Output of a DFT surrogate for possibly hypothetical materials (not calculations)

ML-r2SCAN meta-GGA gives a (10-11) slab of trigonal CaMn2As2 (space group P-3m1, No. 164) an azimuthally averaged tensile surface stress of 0.31 N/m.
ML-r2SCAN meta-GGA predicts that a (101) slab of orthorhombic AuCu (space group Pmma, No. 51) has an azimuthally averaged tensile surface stress of 1.28 N/m.
ML-r2SCAN meta-GGA predicts that a (100) slab of orthorhombic YPtGe (space group Pnma, No. 62) has an azimuthally averaged tensile surface stress of 1.05 N/m.
ML-r2SCAN+U+rVV10 predicts that a (011) slab of monoclinic La4H6Mn2O6 (space group P2_1/c, No. 14) has an azimuthally averaged tensile surface stress of 0.55 N/m.
ML-r2SCAN meta-GGA gives a (201) slab of tetragonal Ce2Ir2Cd (space group P4/mbm, No. 127) an azimuthally averaged tensile surface stress of 1.12 N/m.
ML-r2SCAN meta-GGA gives the (100) surface of Na6InS3 (space group P21/m) an azimuthally averaged tensile surface stress of 0.20 N/m.
ML-r2SCAN meta-GGA predicts that a (100) slab of cubic YBi12Te20 (space group I23, No. 197) has an azimuthally averaged tensile surface stress of 0.20 N/m.
ML-r2SCAN meta-GGA gives a (112) slab of tetragonal SrSi2Ag12Mo3O19 (space group I4_1/amd, No. 141) an azimuthally averaged tensile surface stress of 0.18 N/m.
ML-r2SCAN meta-GGA predicts that the (001) surface of Mg6GaSi2 (space group Immm) has an azimuthally averaged tensile surface stress of 0.39 N/m.
ML-r2SCAN meta-GGA gives a (101) slab of monoclinic RbOH (space group P2_1/c, No. 14) an azimuthally averaged tensile surface stress of 0.26 N/m.
ML-r2SCAN+U predicts that a (10-11) slab of palmierite-type Ba3V2O8 has an azimuthally averaged tensile surface stress of 0.56 N/m.
ML-r2SCAN meta-GGA predicts that a (0001) slab of trigonal AlGd2N3 (space group P-3m1, No. 164) has an azimuthally averaged tensile surface stress of 1.92 N/m.
ML-r2SCAN+rVV10 predicts that the (110) surface of Ag2SiSe2S (space group Cmc21) has an azimuthally averaged tensile surface stress of 0.17 N/m.
ML-r2SCAN meta-GGA predicts that a (210) slab of tetragonal LaTi2Ge2 (space group I4/mmm, No. 139) has an azimuthally averaged tensile surface stress of 1.02 N/m.
ML-r2SCAN meta-GGA gives a (010) slab of triclinic Cu2Te2Se (space group P-1, No. 2) an azimuthally averaged tensile surface stress of 0.26 N/m.
ML-r2SCAN+rVV10 predicts that a (110) slab of tetragonal AgAlS2 (space group I-42d, No. 122) has an azimuthally averaged tensile surface stress of 0.52 N/m.